Machine-learning estimates, not calculations

Crystal; Functional; Remark; Work of separation [J/m²]
Ir(111)/InN(0001)B interface; ML-estimated r2SCAN+rVV10; this method failed a lab check: work of separation; 2.99
Fm-3m LiF(100) on Pmc21 InGaN2(100) [wurtzite (11-20)]; ML-estimated r2SCAN+rVV10; -; 0.47
Au(100)/SrZn2P2(0001) interface; ML-estimated r2SCAN+rVV10; this method failed a lab check: work of separation; 1.51
W5Si3(110)/ZnAl2S4(100) interface; ML-estimated r2SCAN+rVV10; this method failed a lab check: work of separation; 2.24
SnSb2Te4(0001)/RbLaS2(10-11) interface; ML-estimated r2SCAN+rVV10; -; 0.25
V3B4(110)/Ti2O(01-11) interface; ML-estimated r2SCAN+rVV10; -; 3.68
ThRh3(110)/CuAl2(110) interface; ML-estimated r2SCAN+rVV10; -; 4.86
HfS2(0001)/Cu2HgGeS4(110) interface; ML-estimated r2SCAN+rVV10; -; 0.24
Fe3C(010)/Cr(100) interface; ML-estimated r2SCAN+rVV10; -; 4
Mo2N(100)/CoAl(110) interface; ML-estimated r2SCAN+rVV10; -; 3.55
NbSe2(0001)/WS2(0001) interface; ML-estimated r2SCAN+rVV10; this method failed a lab check: work of separation; 0.33
V3B4(112)/Fe(111) interface; ML-estimated r2SCAN+rVV10; -; 5.01
CrO2(101)/Ta2Te3(20-1) interface; ML-estimated r2SCAN+rVV10; -; 0.65
Pm-3m PrHg(110) on R-3c LaAlO3(10-14); ML-estimated r2SCAN+rVV10; this method failed a lab check: work of separation; 1.68
Ru(0001)/Li3PO4(100) interface; ML-estimated r2SCAN+rVV10; this method failed a lab check: work of separation; 0.64
Au(111)/PtF4(100) interface; ML-estimated r2SCAN+rVV10; this method failed a lab check: work of separation; 1.05
YPt2(111)/CoSn2(100) interface; ML-estimated r2SCAN+rVV10; -; 2.53
Im-3m Na(110) on P-6m2 WC(10-10); ML-estimated r2SCAN+rVV10; -; 1.74
LaPb3(111)/InBi(001) interface; ML-estimated r2SCAN+rVV10; -; 0.69
hexagonal CdS(0001)B/CaCd2Sb2(0001) interface; ML-estimated r2SCAN+rVV10; -; 0.73
HoTe(100)/TaO2(100) interface; ML-estimated r2SCAN+rVV10; -; 1.13
Cmcm ZrSi2(001) on F-43m ZnS(100); ML-estimated r2SCAN+rVV10; this method failed a lab check: work of separation; 1.17
Rh(111)/Si-terminated CoSi(111) (FeSi structure); ML-estimated r2SCAN+rVV10; this method has passed no lab check, and failed one on pairs that react; 4.32
Pt3Si(11-1)/ScPt3(110) interface; ML-estimated r2SCAN+rVV10; -; 3.8
Zn(0001)/PtGe2(010) interface; ML-estimated r2SCAN+rVV10; -; 1.48
BaAg2(121)/HfH2(101) interface; ML-estimated r2SCAN+rVV10; -; 1.22
LiCoO2(10-14)/Sc2Se3(001) interface; ML-estimated r2SCAN+rVV10; -; 0.77
NbSi2(0001)/B6O(0001) interface; ML-estimated r2SCAN+rVV10; this method failed a lab check: work of separation; 3.34
ThN(100)/MgTe(10-10) interface; ML-estimated r2SCAN+rVV10; this method failed a lab check: work of separation; 0.88
Y(0001) on Hf-ended HfB2(0001) (aluminium diboride structure); ML-estimated r2SCAN+rVV10; this method has passed no lab check, and failed one on pairs that react; 3.15
YPt2(110)/Y2BiO2(101) interface; ML-estimated r2SCAN+rVV10; -; 1.86
MoSi2(101)/Tl(10-11) interface; ML-estimated r2SCAN+rVV10; -; 1.4